According to ML-DFT (r2SCAN), Ni14ZnSi (I4/mmm) has a plasma frequency of 4.5 eV. According to ML-r²SCAN with HSE06's shift, amorphous Ca55Si32P13 oxide (remark: a learned potential made the glass; this method failed a lab check) has an estimated Tauc gap of 6.3 eV. At the ML-hybrid DFT (HSE06) level, germanium replacing magnesium (Ge<sub>Mg</sub>) in ordered Mg<sub>0.5</sub>Zn<sub>0.5</sub>O (R-3m, #166) (remark: further charges may be stable) shows a transition level above valence band (+1/0) of 3.7 eV. According to ML-r²SCAN+U and HSE06, Mo(PO4)F (C2/m) has a static dielectric constant of 8.